Output of a DFT surrogate for possibly hypothetical materials (not first-principles results).

We ran ML-r2SCAN with HSE06 band edges on Nb on Bi's site in Bi4Ge3O12 (space group I-43d) (in the growth that favours it most) (remark: further charges may be stable) and found that its defect formation energy E^f for a mid-gap Fermi level is 2.2 eV.
When a S atom occupying a N lattice site in ordered Sc0.25Al0.75N (space group Amm2, #38) is calculated with an ML model of the study of a defect (r2SCAN, against HSE06's band edges) (remark: further charges may be stable), the defect formation energy E_f (EF at midgap, most favorable chemical potentials) is 0.6 eV.
When an interstitial H atom in Sr2NbN3 (space group C2/c, #15) (in the growth limit that most favours this defect) is calculated with ML-r2SCAN with HSE06 band edges (remark: further charges may be stable), the defect formation energy E^f for a mid-gap Fermi level is 0.6 eV.
We ran an ML model of the study of a defect (r2SCAN, against HSE06's band edges, with one trapped carrier's self-interaction removed) on a P atom occupying a S lattice site in spinel CuIn5S8 (remark: further charges may be stable) and found that its defect formation energy E_f (EF at midgap, most favorable chemical potentials) is 1.3 eV.
When a Se-on-Te antisite defect in Mg12Te3Se8S (space group C2/c, #15) (in the growth limit that most favours this defect) is calculated with ML-r2SCAN with HSE06 band edges (remark: further charges may be stable), the defect formation energy E^f for a mid-gap Fermi level is -0.1 eV.
When an interstitial Cu atom in ordered CdSe0.75S0.25 (space group Pmn21, #31) is calculated with an ML model of the study of a defect (r2SCAN, against HSE06's band edges) (remark: further charges may be stable), the defect formation energy E_f (EF at midgap, most favorable chemical potentials) is 0.6 eV.
When a Zn atom occupying a Si lattice site in AgCuHgSiSe4 (space group I-4, #82) (in the growth limit that most favours this defect) is calculated with ML-r2SCAN with HSE06 band edges (remark: further charges may be stable), the defect formation energy E^f for a mid-gap Fermi level is 1.5 eV.
We ran an ML model of the study of a defect (r2SCAN+rVV10, against HSE06's band edges) on an interstitial Si atom in C12H17FN2O3 (space group P-1, #2) (remark: further charges may be stable) and found that its defect formation energy E_f (EF at midgap, most favorable chemical potentials) is 5.4 eV.
When interstitial H in Zn4Ga3Al5O16 (space group P1) is calculated with an ML model of the study of a defect (r2SCAN, against HSE06's band edges) (remark: further charges may be stable), the defect formation energy E_f (EF at midgap, most favorable chemical potentials) is 0.7 eV.
When the C self-interstitial in silicon carbide (SiC) (space group P3m1, #156) (in the growth limit that most favours this defect) is calculated with ML-r2SCAN with HSE06 band edges (remark: further charges may be stable), the defect formation energy E^f for a mid-gap Fermi level is 6.2 eV.
When a Lu vacancy in Lu2Ti4O11 (space group C2/c, #15) (in the growth limit that most favours this defect) is calculated with ML-r2SCAN with HSE06 band edges (remark: further charges may be stable), the defect formation energy E^f for a mid-gap Fermi level is 3.0 eV.
We ran ML-r2SCAN with HSE06 band edges on a Li atom occupying a Sr lattice site in K2Sr2Ge3O9 (space group C2/m, #12) (in the growth limit that most favours this defect) (remark: further charges may be stable) and found that its defect formation energy E^f for a mid-gap Fermi level is 0.9 eV.
We ran ML-r2SCAN+rVV10 with HSE06 band edges on Te on Hg's site in BeHg3Te4 (space group I-42m) (in the growth that favours it most) (remark: further charges may be stable) and found that its defect formation energy E^f for a mid-gap Fermi level is 1.3 eV.
We ran ML-r2SCAN with HSE06 band edges on a P-on-Cu antisite defect in copper metaphosphate (CuP2O6) (space group C2/m, #12) (in the growth limit that most favours this defect) (remark: further charges may be stable) and found that its defect formation energy E^f for a mid-gap Fermi level is 3.2 eV.
When an interstitial S atom in ZnGeSb2 (space group I-42d, #122) (in the growth limit that most favours this defect) is calculated with ML-r2SCAN+rVV10 with HSE06 band edges (remark: further charges may be stable), the defect formation energy E^f for a mid-gap Fermi level is 2.2 eV.
We ran ML-r2SCAN+rVV10 with HSE06 band edges on Y on Zn's site in ZnSe (space group P63mc) (in the growth that favours it most) (remark: further charges may be stable) and found that its defect formation energy E^f for a mid-gap Fermi level is 1.0 eV.
We ran an ML model of the study of a defect (r2SCAN, against HSE06's band edges) on an interstitial H atom in olivine-type calcium orthogermanate (remark: further charges may be stable) and found that its defect formation energy E_f (EF at midgap, most favorable chemical potentials) is 0.6 eV.
When interstitial F in Al3InPd2F16 (space group Pnnm) (in the growth that favours it most) is calculated with ML-r2SCAN with HSE06 band edges (remark: further charges may be stable), the defect formation energy E^f for a mid-gap Fermi level is 1.4 eV.
We ran ML-r2SCAN with HSE06 band edges on a Mg atom occupying an In lattice site in La3InO6 (space group Cmc21, #36) (in the growth limit that most favours this defect) (remark: further charges may be stable) and found that its defect formation energy E^f for a mid-gap Fermi level is 0.1 eV.
We ran ML-r2SCAN+rVV10 with HSE06 band edges on the Bi self-interstitial in LiBiSe2 (space group Pna21, #33) (in the growth limit that most favours this defect) (remark: further charges may be stable) and found that its defect formation energy E^f for a mid-gap Fermi level is 1.1 eV.
When interstitial Ge in Sc2GeS5 (space group C2/m) (in the growth that favours it most) is calculated with ML-r2SCAN with HSE06 band edges (remark: further charges may be stable), the defect formation energy E^f for a mid-gap Fermi level is 0.9 eV.
When a C atom occupying a B lattice site in c-boron nitride (in the growth limit that most favours this defect) is calculated with ML-r2SCAN with HSE06 band edges (remark: further charges may be stable), the defect formation energy E^f for a mid-gap Fermi level is 3.3 eV.
When interstitial F in Y6O5F8 (space group P21/c) (in the growth that favours it most) is calculated with ML-r2SCAN with HSE06 band edges (remark: further charges may be stable), the defect formation energy E^f for a mid-gap Fermi level is -0.5 eV.
When a Ti atom occupying an Al lattice site in Sr2GaAlSe5 (space group Cmc21, #36) (in the growth limit that most favours this defect) is calculated with ML-r2SCAN+rVV10 with HSE06 band edges (remark: further charges may be stable), the defect formation energy E^f for a mid-gap Fermi level is 0.3 eV.